Surrogate-model predictions

compound & method & ideal work of separation [J/m2] \\
\hline
bcc Na (100) covered by tetragonal Ba$_{2}$Nb$_{5}$O$_{9}$ (001) & surrogate r2SCAN+rVV10 & 1.3 \\
hcp Er (0001) covered by tetragonal Nb$_{3}$B$_{2}$ (110) & surrogate r2SCAN+rVV10 & 3.9 \\